# ML estimates for known or invented materials (not simulated directly)

Q: What does ML-r²SCAN+U give for a neutral cerium-site vacancy in CeUO3 (space group Pnma, #62) (Ce-rich)?
A: The E_f is 3.7 eV.

Task: estimate the ML-r2SCAN result for a neutral nitrogen-site vacancy in Hf4ZrN4 (space group I4/m, #87) (N-rich).
Answer: E_f 3.8 eV

Task: estimate the ML-r²SCAN+rVV10 result for a neutral vanadium-site vacancy in PdV2Te6 (space group P-42m, #111) (V-rich).
Answer: E_f 2.6 eV

Task: estimate the ML-r2SCAN result for a neutral Mg vacancy in Mg4Cu2In5 (space group P2/m) (Mg-rich).
Answer: E_f 0.6 eV

Task: estimate the ML-r²SCAN+rVV10 result for a neutral cadmium-site vacancy in ordered Zn0.25Cd0.75Se (space group P-43m, #215) (Cd-rich).
Answer: E_f 3.6 eV

Task: estimate the ML-r²SCAN+U result for a neutral oxygen-site vacancy in Na4Sr2Si3O10 (space group C2/c, #15) (O-rich).
Answer: E_f 6.0 eV

Task: estimate the ML-r²SCAN+rVV10 result for a neutral lanthanum-site vacancy in BaNa6La4Y2Se14 (space group C2/m, #12) (La-rich).
Answer: E_f 9.1 eV

Q: What does ML-r2SCAN give for a neutral C vacancy in La6Zn2C (space group P21/c) (C-rich)?
A: The E_f is 0.8 eV.

Q: What does ML-r²SCAN+U give for a neutral oxygen-site vacancy in MnFe3(PO4)4 (space group Pmn2_1, #31) (O-rich)?
A: The E_f is 3.2 eV.

Q: What does ML-r2SCAN give for a neutral technetium-site vacancy in U8VMo2Tc (space group Imm2, #44) (Tc-rich)?
A: The E_f is 2.4 eV.

Task: estimate the ML-r²SCAN+U result for a neutral O vacancy in Si4Mo2O13 (space group C2/m) (O-rich).
Answer: E_f 3.8 eV

Q: What does ML-r2SCAN give for a neutral nitrogen-site vacancy in LaY2N3 (space group P6_1, #169) (N-rich)?
A: The E_f is 3.3 eV.

Q: What does ML-r2SCAN give for a neutral silver-site vacancy in Ag2ZnZrS4 (space group I-42m, #121) (Ag-rich)?
A: The E_f is 1.0 eV.

Task: estimate the ML-r2SCAN result for a neutral barium-site vacancy in BaSiTeO6 (space group P-31c, #163) (Ba-rich).
Answer: E_f 12.2 eV

Task: estimate the ML-PBEsol result for a neutral nitrogen-site vacancy in SrHfN2 (space group I4_1/amd, #141) (N-rich).
Answer: E_f 2.6 eV

Q: What does ML-r2SCAN give for a neutral oxygen-site vacancy in PbAgO2 (space group P4/mmm, #123) (O-rich)?
A: The E_f is 1.2 eV.

Q: What does ML-r2SCAN give for a neutral oxygen-site vacancy in Ag2AlBO4 (space group I-4, #82) (O-rich)?
A: The E_f is 4.1 eV.

Task: estimate the ML-r²SCAN+rVV10 result for a neutral platinum-site vacancy in SrPtSb2 (space group P4/nmm, #129) (Pt-rich).
Answer: E_f 0.9 eV

Q: What does ML-r²SCAN+rVV10 give for a neutral O vacancy in Ba4SbO5 (space group Pmn21) (O-rich)?
A: The E_f is 4.1 eV.

Task: estimate the ML-r2SCAN result for a neutral oxygen-site vacancy in MnSb2Se4O2 (space group P4_2/mnm, #136) (O-rich).
Answer: E_f 2.8 eV

Q: What does ML-r2SCAN give for a neutral oxygen-site vacancy in V7Cu3O19 (space group C2/c, #15) (O-rich)?
A: The E_f is 2.9 eV.

Task: estimate the ML-r²SCAN+rVV10 result for a neutral Si vacancy in FeSi6P4 (space group P1) (Si-rich).
Answer: E_f 2.5 eV

Q: What does ML-r2SCAN give for a neutral vanadium-site vacancy in Cu3GeO2(VO4)2 (space group P2_1/m, #11) (V-rich)?
A: The E_f is 11.5 eV.

Task: estimate the ML-r2SCAN result for a neutral O vacancy in ZnMo2O7 (space group P-1) (O-rich).
Answer: E_f 3.6 eV